# Values estimated by a neural network for known or invented materials

Crystal; Theory; Remark; Work of separation per unit area [J/m2]
NbAs(101) (I41md) covered by Co2MnSi(111) (Fm-3m); ML-r²SCAN+rVV10; this method failed a lab check; 3.81
Ir2Mo2O7(11-1) (C2/c) covered by Mo3Ga(111) (Pm-3n); ML-r²SCAN+rVV10; this method failed a lab check; 3.67
Pm-3m VIr3(111) on P63mc ZnO(11-20); ML-r²SCAN+rVV10; this method failed a lab check; 2.28
Cu2CdSiS4(110) (Pmn21) covered by ScF3(110) (Pm-3m); ML-r²SCAN+rVV10; this method failed a lab check; 0.48
TiSi(210) (Pnma) covered by Nb5Se4(110) (I4/m); ML-r²SCAN+rVV10; this method failed a lab check; 1.37
AlGaAs2(100) (P-4m2) [zincblende (110)] covered by HfO2(10-1) (P21/c), fit 2; ML-r²SCAN+rVV10; this method failed a lab check; 1.27
TiIr3(100) (Pm-3m) covered by KCl(100) (Fm-3m); ML-r²SCAN+rVV10; this method failed a lab check; 0.81
Cs2ZrCl6(110) (Fm-3m) covered by Ge3N4(10-10) (P31c); ML-r²SCAN+rVV10; this method failed a lab check; 0.52